Read every value below as a machine-learned estimate of what the stated method would give, not as a calculation or measurement. Some random noise has been added.

Turning to Mg at a site normally held by Ge at the junction of TiB2 (AlB2 type) and Ge (100) (remark: an idealized interface), the ML-estimated r²SCAN interfacial segregation energy (energy at the preferred interface site, taking the semiconductor interior as zero) amounts to -2.08 eV.
For substitutional vanadium on the Sn site paired with a Zn interstitial defect in rutile SnO$_2$ (P4$_2$/mnm), the ML-estimated HSE binding energy (positive if they attract) (between neutral defects) is 1.11 eV.
Note that the ML-estimated HSE pairing energy (positive = bound) for neutral defects for Nb on Al's site next to W on Al's site in theta-Al2O3 (C2/m) is 1.1 eV.
Note that the ML-estimated HSE binding energy (positive if they attract) (between neutral defects) for Mn on Ge's site next to interstitial Mo in diamond-cubic Ge (Fd-3m) is about 2.3 eV.
Checked the ML-estimated HSE interstitial detachment energy (cost of moving the added interstitial far from the cluster, all species neutral) for a single Ta interstitial bound to a complex of one vacancy and one Si on adjoining lattice sites in diamond-cubic Ge (Fd3̄m, #227) and got about 3.8 eV.
Turning to HfGeO4 (001) (scheelite type) coated with Sn (100), with 6.4 atoms of Mg per square nanometre at the boundary (remark: not checked against measurements), the ML-estimated r²SCAN work of separation after relaxation amounts to about 1.1 J/m^2.
Checked the ML-estimated HSE pairing energy for neutral pair from neutral constituents (energy cost of separating the pair) for a complex of barium replacing germanium and magnesium replacing silicon in zinc blende Si0.5Ge0.5 (alloy in an ordered configuration) and got about 1.7 eV.
Going by ML-estimated r²SCAN, the dopant segregation energy (best interface site relative to the semiconductor interior, negative if the interface is preferred) for an interstitial Mo atom at the interface that SiGe (100) forms with Os (hcp) (remark: an idealized interface) should be -2.29 eV.
